Machine-learning estimates, not calculations

monoclinic HfO2, Fe on Hf's site next to Y on Hf's site
functional: ML-HSE06
energy released by the reaction Fe_Hf(+1) + Y_Hf(+1) → Fe_Hf–Y_Hf(+2): 0.29 eV

zinc-blende ZnSe, diffusing Ti interstitials with charge +1
functional: ML-predicted r2SCAN
rate-limiting migration barrier: 1.31 eV

SiGe, ordered as zinc blende (the real alloy is random), P on Ge's site next to Pt on Ge's site
functional: ML-predicted HSE06
charge-conserving binding energy for P_Ge(+1) + Pt_Ge(-1) → P_Ge–Pt_Ge(0): 0.4 eV

InP (F-43m), 0 state of Pt_i, zinc-blende
functional: ML-predicted r2SCAN
rate-limiting migration barrier: 0.75 eV

GaP (F-43m), Au migration by the interstitial mechanism, zinc-blende, charge +1
functional: ML-predicted r2SCAN
migration barrier: 0.53 eV

InGaZnO4 (P2/m), Fe_In-Ge_Zn complex, an ordered alloy
functional: ML-estimated HSE06
remark: shallow levels aren't counted
thermodynamic charge transition level (+2/+1) from the valence band: 1.91 eV

ZB GaAs, O_i interstitial beside a nitrogen atom at an interstitial site
functional: surrogate HSE06
remark: shallow levels aren't counted
transition level below conduction band (+1/0): 0.74 eV

β-Si3N4, Ba_Si-Li_i pair
functional: surrogate HSE06
remark: shallow levels aren't counted
energy of the +1/0 transition below the conduction band bottom: 4.52 eV

germanium, gallium replacing a germanium atom paired with a beryllium atom at an interstitial site
functional: ML-HSE06
charge-conserving binding energy for Ga_Ge(-1) + Be_i(0) → Ga_Ge–Be_i(-1): 0.24 eV

wurtzite AlN, substitutional Zn on the Al site in the first coordination shell of As at a site normally held by N
functional: surrogate HSE06
fixed-charge binding energy (q = +2): 2.26 eV

rutile GeO2 (P42/mnm), C on O's site next to Sn on Ge's site
functional: estimated HSE06
complex binding energy, C_O(-2) + Sn_Ge(0) → C_O–Sn_Ge(-2): 0.16 eV

θ-Al2O3 (C2/m), In_Al-Sn_Al pair
functional: surrogate HSE06
remark: shallow levels aren't counted
ε(+1/-1) referenced to the valence band edge: 5.05 eV

diamond (C), one Ag atom in place of a host C atom next to Al substituting for C
functional: ML-predicted HSE06
pair binding energy at total charge 0: 4.53 eV

monoclinic ZrO2, W_Zr substitution beside a Sr atom occupying a Zr site
functional: ML-HSE06
association energy for Sr_Zr(-2) + W_Zr(0) → Sr_Zr–W_Zr(-2): 0.18 eV

rhombohedral LaAlO3, B_La-H_i complex
functional: surrogate HSE06
remark: shallow levels aren't counted
E(+1/-1) − E_VBM: 3.83 eV

bulk hexagonal BN, Ba substituting for B immediately neighbouring Si on the B sublattice
functional: surrogate HSE06
remark: shallow levels aren't counted
ε(0/-1) above the valence band maximum: 4.16 eV

rock-salt MgO, Ag on interstitial sites with charge 0
functional: ML-r2SCAN
migration barrier: 0.33 eV

hexagonal GaN, Nb substituting for Ga in the first coordination shell of one Fe atom in place of a host Ga atom
functional: surrogate HSE06
binding energy of the complex formed via Fe_Ga(0) + Nb_Ga(+2) → Fe_Ga–Nb_Ga(+2): 0.12 eV

c-Si, cobalt atom at an interstitial site beside substitutional selenium on the silicon sublattice
functional: surrogate HSE06
remark: shallow levels aren't counted
transition level above valence band (+2/+1): 0.12 eV

α-quartz SiO2, nearest-neighbour configuration of Re on the Si sublattice and the Ge-on-Si substitution
functional: ML-HSE06
binding energy, neutral complex from neutral partners: 0.13 eV

3C-SiC, Al on C's site next to I on C's site
functional: ML-HSE06
complex binding energy for total charge +4: -0.38 eV

Y3Al5O12 (Ia-3d), Sn migration by the interstitial mechanism, garnet, charge +4
functional: ML-estimated r2SCAN
kinetic barrier to long-range diffusion: 1.62 eV

ZrSiO4 (I41/amd), Sr substituting for Si beside substitutional Cd on the Si sublattice
functional: ML-HSE06
binding energy (positive if they attract) (Cd_Si(-1) + Sr_Si(0) → Cd_Si–Sr_Si(-1)): 0.73 eV

Rh, Ag_Rh + V_Rh complex, fcc
functional: surrogate r2SCAN
migration barrier: 1.88 eV

HfZrO4 (Pc), Mn replacing a Zr atom paired with a Si_Zr substitution, an ordered alloy
functional: ML-HSE06
remark: shallow levels aren't counted
transition level above valence band (0/-1): 1.97 eV

SnO (P4/nmm), Sr atom at an interstitial site in charge state +2, tetragonal
functional: surrogate HSE06
migration barrier: 0.81 eV

bixbyite In2O3, Se substituting for O next to an extra F atom between lattice sites
functional: ML-HSE06
remark: shallow levels aren't counted
transition level above valence band (+3/+1): 0.96 eV

YOF, interstitial Ru atom carrying total charge +1, rhombohedral
functional: estimated r2SCAN
energy barrier for diffusion (excluding formation): 2.25 eV

monoclinic Ga2O3, C on O's site next to Fe on Ga's site
functional: ML-predicted HSE06
binding energy evaluated at the conduction band's bottom: -0.47 eV

Y2O3, Cl in interstitial configuration in the +1 charge state, bixbyite
functional: ML-predicted r2SCAN
migration barrier: 1.51 eV

ZnTe, As_Te with a neighbouring V_Te [+1], zinc-blende
functional: surrogate HSE06
activation energy for migration: 1.59 eV

zinc-blende GaSb, Na substituting for Ga next to a Fe interstitial
functional: estimated HSE06
remark: shallow levels aren't counted
location of ε(0/-1) above the valence band edge: 0.15 eV